Estimated by a model fitted to DFT

ML-predicted r²SCAN+rVV10 predicts that a half-Heusler YPtSb(110)/cubic SrTe(100) junction has a work of separation of 0.72 J/m².
ML-predicted r²SCAN+rVV10 predicts that a NaCl-type InTe(100)/rhombohedral AlF3(01-12) junction (remark: this method failed a lab check: work of separation) has a work of separation of 0.19 J/m².
ML-predicted r²SCAN+rVV10 predicts that a face-centered cubic Au(111)/cubic ZnGa2O4(111) junction (remark: this method failed a lab check: work of separation) has a work of separation of 1.74 J/m².
ML-predicted r²SCAN+rVV10 gives the NbN(110)–Ag(001) interface (remark: this method has passed no lab check, and failed one on pairs that react) a work of separation of 2.2 J/m².
ML-predicted r²SCAN+rVV10 predicts that a tetragonal RbN3(001)/cubic SrSe(100) junction has a work of separation of 0.49 J/m².
ML-predicted r²SCAN+rVV10 gives a monoclinic TiS3(001)/tetragonal MnO2(110) junction a work of separation of 0.46 J/m².
ML-predicted r²SCAN+rVV10 predicts that an α-Ta(100)/NaCl-type GdSb(100) junction has a work of separation of 2.71 J/m².
ML-predicted r²SCAN+rVV10 gives a trigonal TiTe2(0001)/monoclinic TaSe3(001) junction a work of separation of 0.27 J/m².
ML-predicted r²SCAN+rVV10 gives a hexagonal Ru(10-11)/cubic Cu3Au(111) junction a work of separation of 3.82 J/m².
ML-predicted r²SCAN+rVV10 gives a normal spinel MgIn2S4(100)/cubic ZnS(100) junction a work of separation of 1.77 J/m².
ML-predicted r²SCAN+rVV10 gives P6/mmm LaGa2(0001) on 4H SiC(11-20) (remark: this method failed a lab check: work of separation) a work of separation of 2.77 J/m².
ML-predicted r²SCAN+rVV10 predicts that a tetragonal Mo5Ge3(110)/α-Al(110) junction has a work of separation of 3.05 J/m².
ML-predicted r²SCAN+rVV10 predicts that a 413 MAX phase AlTi4N3(0001)/tetragonal Hf2Ge(112) junction has a work of separation of 3.89 J/m².
ML-predicted r²SCAN+rVV10 gives Pnma Ni3B(001) on C2/m HgCdO2(100) (remark: this method failed a lab check: work of separation) a work of separation of 1.94 J/m².
ML-predicted r²SCAN+rVV10 gives a tetragonal TaTe4(100)/cubic HfC(100) junction a work of separation of 0.78 J/m².
ML-predicted r²SCAN+rVV10 predicts that I41/a CaMoO4(001) on P-3m1 Rb2PtC2(10-10) has a work of separation of 0.48 J/m².
ML-predicted r²SCAN+rVV10 predicts that a ferroelectric orthorhombic HfO2(100)/monoclinic TiS3(001) junction has a work of separation of 0.32 J/m².
ML-predicted r²SCAN+rVV10 gives I4/mmm Pt2Si(101) on C2/c CaGa4O7(110) (remark: this method failed a lab check: work of separation) a work of separation of 1.63 J/m².
ML-predicted r²SCAN+rVV10 gives P4/nmm PbBrF(001) on R-3m KErTe2(10-11) a work of separation of 0.24 J/m².
ML-predicted r²SCAN+rVV10 predicts that a hexagonal Tc(10-11)/cubic VN(100) junction has a work of separation of 3.2 J/m².
ML-predicted r²SCAN+rVV10 predicts that a cubic Nb3Ge(100)/rhombohedral NaYS2(10-14) junction (remark: this method failed a lab check: work of separation) has a work of separation of 1.18 J/m².
ML-predicted r²SCAN+rVV10 predicts that a hexagonal Zn(0001)/D03 LaMg3(111) junction has a work of separation of 2.04 J/m².
ML-predicted r²SCAN+rVV10 predicts that P-3m1 PtTe2(0001) on Pm-3m CoGa(110) has a work of separation of 1.12 J/m².
ML-predicted r²SCAN+rVV10 predicts that Immm V3B4(001) on P42/mnm MgTa2O6(100) (remark: this method failed a lab check: work of separation) has a work of separation of 2.01 J/m².